Na6TiAu3S6 in Cc, at 300 K
functional: ML-r2SCAN+rVV10
κ_lat without phonon-isotope scattering: 0.67 W/m·K

CaSn2S3 in P-3m1, no. 164
functional: ML-r2SCAN+rVV10
estimated energy gap: 0.60 eV

TaB2/AlN (0001) metal-semiconductor junction
functional: ML-r2SCAN with HSE06 band edges
remark: this method failed a lab check
barrier height Φ_Bn: 2.74 eV

ordered Hg0.5Zn0.5S in Pmn2_1, no. 31, substitutional Li on the Hg site
functional: ML-HSE06
remark: further charges may be stable
(0/-1) acceptor level above the valence band: 0.02 eV

cubic LaS (100) on tetragonal TaAs (001)
functional: ML-r2SCAN+rVV10
remark: this method failed a lab check
separation work: 2.35 J/m^2

Mg2Ge2SbP3 in C2, no. 5, vacant Sb site
functional: ML-HSE06
remark: further charges may be stable
(0/-1) acceptor level above the valence band: 0.65 eV

α-Al (100)/cubic Ar (111) interface
functional: ML-r2SCAN+rVV10 with HSE06 band edges
remark: this method failed a lab check
barrier height Φ_Bn: 3.71 eV

Mg3MnCoNi3 in Fmm2, no. 42
functional: ML-r2SCAN, quasi-harmonic to first order
mean linear thermal expansion coefficient at 300 K from r2SCAN: 14.3 10⁻⁶/K

LaSr2W (023) surface in Cmcm, no. 63
functional: ML-r²SCAN
surface formation energy: 0.49 J/m^2

Hf5Ge3/β-Ga2O3 (100) metal-semiconductor junction
functional: ML-r2SCAN with HSE06 band edges
remark: this method failed a lab check
barrier height Φ_Bn: 0.12 eV

LaScAu4In2 in R-3m, no. 166
functional: ML-r²SCAN
estimated energy gap: 0.00 eV

CaCrSb in P4/nmm, no. 129, Cr vacancy diffusion, ion charge: 3, path: the easiest
functional: ML-HSE06 on a learned potential's paths
diffusion barrier: 1.17 eV

amorphous Si0.57Sr0.35Al0.08O0.8N0.54
functional: ML-r2SCAN+rVV10
remark: a learned potential made the glass
Young's modulus: 94 GPa

MgSr2In4 in P4/mmm, no. 123
functional: ML-r²SCAN
compression modulus: 35.6 GPa

crystalline Ta3Ni on amorphous Al2O3 with 4.5 O/nm² between them
functional: ML-r²SCAN
remark: a learned potential made the glass
work of separation W_sep without relaxation: 2.56 J/m^2

cubic TiCoSb (110)/cubic RuSi (110) interface
functional: ML-r2SCAN+rVV10 with HSE06 band edges
valence band offset ΔE_v (positive if lower in RuSi): -0.78 eV